Values estimated by a neural network for materials that may not exist:

compound  space group  theory  mean interband ε2 from 800 to 2500 nm
BaCaNb₂Pt₁₂  R3m, #160  ML-DFT (r2SCAN)  46.5
NiRh2Ir2  Immm  ML-DFT (r2SCAN)  97.3
Ca₃Rh₂Zn₉  Immm, #71  ML-DFT (r2SCAN)  48.4
C₂₀H₂₀F₆MoPt₁₂  P1, #1  ML-r2SCAN+rVV10  5.0
Fe₅Ni₂Cu  I4/mmm, #139  ML-DFT (r2SCAN)  27.3
Sc₃RuAl₃Sn₂  P4̄3m, #215  ML-DFT (r2SCAN)  23.0
Sc4Pt7Si2  Pbam  ML-DFT (r2SCAN)  34.1
Sc2ZnGa  P4/mmm  ML-DFT (r2SCAN)  17.3
PtRh₅Te₈  F4̄3m, #216  ML-DFT (r2SCAN)  26.6
YbMg₄Al₃Pt₂  C2/c, #15  ML-DFT (r2SCAN)  49.4
ErAl2GaGe3  P1  ML-DFT (r2SCAN)  20.8
Sc₈Ge₃SbTe₄  R3̄m, #166  ML-r2SCAN+rVV10  9.0